Machine-learning estimates, not calculations

| formula | symmetry | system | method | remark | result |
|---|---|---|---|---|---|
| diamond cubic Si | - | Ga substituting for Si paired with Se on the Si sublattice at nearest-neighbour distance | surrogate HSE06 | - | neutral binding energy 1.89 eV |
| cubic Sc2O3 | - | Nb occupying one Sc site next to one N atom in place of a host O atom | estimated HSE06 | shallow levels aren't counted | thermodynamic charge transition level (+6/+4) from the valence band 0.89 eV |
| α-Al2O3 | - | C_O-Fe_Al complex | surrogate HSE06 | - | binding energy (positive if they attract) (C_O(+1) + Fe_Al(0) → C_O–Fe_Al(+1)) 1.81 eV |
| β-SiC | - | Ti in place of one Si atom paired with a Cr interstitial | ML-estimated HSE06 | - | energy lowering upon pairing, Ti_Si(0) + Cr_i(0) → Ti_Si–Cr_i(0) 0.71 eV |
| m-HfO2 | - | interstitial Cu next to interstitial N | estimated HSE06 | shallow levels aren't counted | position of the +5/+4 level above the VBM 0.53 eV |
| β-Ga2O3 | C2/m | Se_O substitutional defect directly beside Be on the Ga sublattice | ML-predicted HSE06 | shallow levels aren't counted | +3/+1 level relative to the VBM 1.49 eV |
| bixbyite In2O3 | Ia-3 | Ge_In-Cl_i pair | estimated HSE06 | - | binding energy associated with Ge_In(+1) + Cl_i(+1) → Ge_In–Cl_i(+2) -0.14 eV |
| zinc-blende GaAs | - | nearest-neighbour configuration of a single Nb atom replacing Ga and In on the Ga sublattice | ML-predicted HSE06 | shallow levels aren't counted | +2/+1 level, VBM-referenced 0.4 eV |
| ZnTe | F-43m | Mn interstitial in charge state +2, zinc-blende | ML-r2SCAN | - | rate-limiting migration barrier 0.62 eV |
| tetragonal rutile SnO2 | - | Ca_Sn-Sb_Sn pair | surrogate HSE06 | - | neutral binding energy 2.69 eV |
| bulk hexagonal BN | - | La_B-Fe_i complex | ML-estimated HSE06 | shallow levels aren't counted | ε(+2/+1) measured down from the conduction band edge 4.41 eV |
| zinc-blende SiGe | - | extra Na atom between lattice sites paired with B substituting for Ge at nearest-neighbour distance, an ordered alloy | estimated HSE06 | - | binding energy (positive if they attract) (B_Ge(-1) + Na_i(+1) → B_Ge–Na_i(0)) 0.29 eV |
| α-quartz SiO2 | - | Na on Si's site next to interstitial N | estimated HSE06 | shallow levels aren't counted | thermodynamic +1/0 level above the valence band 1.82 eV |
| zinc-blende ZnSe | - | nearest-neighbor pair of In on the Zn site and Hf at a Zn site | estimated HSE06 | - | charge-conserving binding energy for Hf_Zn(0) + In_Zn(+1) → Hf_Zn–In_Zn(+1) 0.16 eV |
| Hf0.5Zr0.5O2 in hafnia's polar orthorhombic form, with Hf and Zr in alternate (001) planes | - | K_i interstitial beside the O vacancy | ML-HSE06 | - | neutral-state association energy 1.21 eV |
| GeO2 | P3121 | migration of interstitial antimony, α-quartz, charge +5 | ML-predicted HSE06 | - | kinetic barrier to long-range diffusion 1.53 eV |
| MgO | Fm-3m | empty O lattice site as a nearest neighbour of an interstitial F atom | surrogate HSE06 | - | charge-conserving binding energy for v_O(+2) + F_i(-1) → v_O–F_i(+1) 2.76 eV |
| α-GaN | - | complex of C in place of one Ga atom and Hf at a Ga site | ML-estimated HSE06 | - | binding energy (positive if they attract) (C_Ga(+1) + Hf_Ga(+1) + 2 e⁻ → C_Ga–Hf_Ga(0)) 0.73 eV |
| HfSiO4 | I41/amd | rhenium on the silicon site beside a Ge_Si substitution | ML-predicted HSE06 | - | binding energy (positive if they attract) (between neutral defects) 0.02 eV |
| wurtzite BeO | - | complex of a missing beryllium atom and an extra, interstitial potassium atom | ML-estimated HSE06 | - | binding energy for E_F pinned at the conduction band's bottom 1.18 eV |
| rhombohedral LaAlO3 | - | nearest-neighbour configuration of substitutional Sn on the La site and the O monovacancy | ML-predicted HSE06 | - | binding energy in the neutral charge state 1.14 eV |
| C | Fd-3m | nearest-neighbour pair of O substituting for C and a single C interstitial | ML-predicted HSE06 | - | binding energy (attraction positive) for O_C(-1) + C_i(-1) → O_C–C_i(-2) 4.83 eV |
| anatase TiO2 | - | As_O-Sb_Ti pair | surrogate HSE06 | - | energy gain upon As_O(+5) + Sb_Ti(+1) → As_O–Sb_Ti(+6) -0.34 eV |
| litharge-type SnO | - | nitrogen atom occupying an oxygen site paired with a nitrogen atom at an interstitial site | surrogate HSE06 | - | pair binding energy (N_O(-1) + N_i(+1) → N_O–N_i(0)) 1.05 eV |
| wurtzite AlN | - | substitutional Sc on the Al site with a single Mn atom replacing Al as its nearest neighbour | estimated HSE06 | shallow levels aren't counted | +2/+1 level relative to the VBM 0.65 eV |
| zinc-blende InP | F-43m | Sb_In-Co_i pair | ML-predicted HSE06 | - | pair binding energy at total charge +1 0.02 eV |
| monoclinic ZrO2 | - | Cl_O-Hf_Zr complex | estimated HSE06 | shallow levels aren't counted | energy of the +3/+1 transition above the valence band top 0.53 eV |